Estimated by a model fitted to DFT

I4_1/amd Mo2N(001) grown on R-3m CuFeO2(01-12) was studied in ML-predicted r2SCAN+rVV10 (remark: this method failed a lab check: work of separation), where its work of separation (WoS) equals 2.45 J/m².
Within ML-predicted r2SCAN+rVV10, I4/mmm In(101) grown on R-3m RbHoS2(10-14) (remark: this method failed a lab check: work of separation) is found to have a work of separation (WoS) of 0.58 J/m².
Pm-3m LaZn(100) grown on Pnma NiSi(001) was studied in ML-predicted r2SCAN+rVV10, where its work of separation (WoS) equals 3.08 J/m².
Within ML-predicted r2SCAN+rVV10, Pnma PtSi(101) on Fm-3m CoSi2(110) is found to have a work of separation (WoS) of 3.29 J/m².
Pmmn CuTe(001) on P213 RhSi(111) was studied in ML-predicted r2SCAN+rVV10, where its work of separation (WoS) equals 1.32 J/m².
P63/m Nb3Se4(10-10) on Fm-3m Al(110) was studied in ML-predicted r2SCAN+rVV10, where its work of separation (WoS) equals 1.41 J/m².
Fm-3m Ag(111) grown on Pm-3m RuAl(110) was studied in ML-predicted r2SCAN+rVV10, where its work of separation (WoS) equals 2.71 J/m².
Cmcm Pd3Te2(021) grown on I4/mmm TiGa3(001) was studied in ML-predicted r2SCAN+rVV10, where its work of separation (WoS) equals 2.56 J/m².